Calculated results with some random noise added

B4 ZnO, Na substituting for Zn next to a vacant O site by approximate HSE06 (remark: a level of Na_Zn may be missing) => energy gain upon Na_Zn(-1) + v_O(+2) → Na_Zn–v_O(+1) 1.18 eV